According to ML-r2SCAN, SrSn(NbO₄)₂ in C2/m has an effective mass (holes) of 2.74 m0. According to ML-r2SCAN+rVV10, RbInGa2Cl8 in P-3 has an effective mass (holes) of 4.3 m0. At the ML-r2SCAN level, Cs3Ca2H4F3 in Immm shows an effective mass (holes) of 2.73 m0. According to ML-r2SCAN, CaIn2SO3 in P21/c has an effective mass (holes) of 1.84 m0. At the ML-r2SCAN level, Er₃Al₅O₁₂ garnet shows an effective mass (holes) of 4.0 m0. According to ML-r2SCAN, CuAuSc₂S₄ in Pmc2₁ has an effective mass (holes) of 1.06 m0. At the ML-r2SCAN+rVV10 level, K₅CuI₄ in I4/mmm shows an effective mass (holes) of 2.70 m0. At the ML-r2SCAN+U level, AgLiF₆ in R-3 shows an effective mass (holes) of 5.6 m0. At the ML-r2SCAN+rVV10 level, Na4PdSb2S8 in P-1 shows an effective mass (holes) of 3.20 m0. According to ML-r2SCAN, Ba₃Y₂MoO₉ in P-3m1 has an effective mass (holes) of 2.20 m0. At the ML-r2SCAN level, Zn₂ZrGeN₄ in Cm shows an effective mass (holes) of 1.19 m0. According to ML-r2SCAN+U, HfCrSi₂O₆ in P2₁/c has an effective mass (holes) of 12.7 m0.